Surrogate-model predictions for known or invented materials (not first-principles results)

At the ML-r²SCAN level, tetrapotassium pyrophosphate (K₄P₂O₇) in #19 shows a C66 of 21 GPa. According to ML-r²SCAN, MoAlO₃ in #11 has a C66 of 67 GPa. According to ML-r²SCAN, Al₂Ir₂Gd in #129 has a C66 of 58 GPa. According to ML-r²SCAN, Al₂PtRh₄Ni in #123 has a C66 of 79 GPa. According to ML-r²SCAN, FeCoP₂ in #26 has a C66 of 154 GPa. According to ML-r²SCAN, WIn₅ in #12 has a C66 of 28 GPa. At the ML-r²SCAN level, calcium diazenide (CaN₂) in #15 shows a C66 of 39 GPa. At the ML-r2SCAN+rVV10 and r2SCAN level, Mg2BeZn4CdTe8 in Immm shows a C66 of 19 GPa.